Co₂PZr (space group Fm-3m, no. 225), (211) surface / ML-r2SCAN meta-GGA / work function Φ 3.8 eV
BaO₄W-II, N_{O} defect / ML-r2SCAN with HSE06 band edges (remark: further charges may be stable) / (+/0) level relative to the valence band maximum 2.1 eV
La₄S₄Te₃ (space group C2/m, no. 12), (10-1) surface / ML-r2SCAN+rVV10 / ionisation energy 5.4 eV
amorphous As17Te83 / ML-r2SCAN+D3 (remark: a learned potential made the glass) / E_form 0.1 eV/atom
As₆Co₉Ge₂In₂Zr₂ (space group C2, no. 5) / ML-r2SCAN meta-GGA / intraband plasma frequency 1.7 eV
Ni₇₈Ta₉Y₇La₆ metallic glass (at.%) / ML-r2SCAN meta-GGA (remark: a learned potential made the glass; the modulus is about 15% above a fully relaxed glass's) / modulus of elasticity 100 GPa
Au₃Mn₂Zn (space group Cmmm, no. 65), (110) surface / ML-r2SCAN meta-GGA / work function Φ 4.5 eV
NaS₃ (space group I4/mmm, no. 139) / ML-r2SCAN meta-GGA / enthalpy of formation -0.4 eV/atom
AsPSiZn (space group I2₁2₁2₁, no. 24), (102) surface / ML-r2SCAN+rVV10 / surface energy γ 1.0 J m-2
AcB₂O₆Rb₃ (space group P-3m1, no. 164) / ML-r2SCAN meta-GGA / K0 49 GPa
F₆InMo₂ (space group F-43m, no. 216) / ML-r2SCAN meta-GGA / shear elastic modulus 9 GPa
BL ZrRuI₄ / ML-r2SCAN+rVV10 (remark: this method failed a lab check) / separation work 0.24 J m-2